Learned estimates of DFT results for possibly hypothetical materials (not calculations):

With ML-r2SCAN with HSE06's shift, we obtain for gallium silicon hafnium oxide glass (Ga₀.₇₁Si₀.₁₆Hf₀.₁₃O₁.₆₄₅) (remark: a learned potential made the glass; this method failed a lab check) an estimated Tauc gap of 4.18 eV.
With ML-r2SCAN with HSE06's shift, we obtain for amorphous W88Sr12 oxide (remark: a learned potential made the glass; this method failed a lab check) an estimated Tauc gap of 4.10 eV.